Predictions of a model fitted to DFT for known or invented materials (not calculations)

We ran ML-DFT-r2SCAN on AgCd<sub>2</sub>BO<sub>4</sub> (space group Cc, no. 9) and found that its electronic permittivity by r2SCAN is 4.73.

We ran ML-r2SCAN+rVV10 on amorphous 32.5In<sub>2</sub>O<sub>3</sub>–34.4SiO<sub>2</sub>–33.1TiO<sub>2</sub> (mol%) (remark: a learned potential made the glass) and found that its density is 4.97 g/cm³.

When the 4H-SiC–Nd<sub>0.6</sub>B<sub>0.4</sub>O<sub>1.29</sub>N<sub>0.14</sub> interface is calculated with ML-r2SCAN with hybrid band edges (remark: a learned potential made the glass; this method failed a lab check; 4f levels left out), the electron barrier is 0.78 eV.

We ran ML-r2SCAN with HSE06 band edges on interstitial O in C7H7N3O2S (space group P-1) (remark: further charges may be stable) and found that its transition level above valence band (+1/0) is 0.47 eV.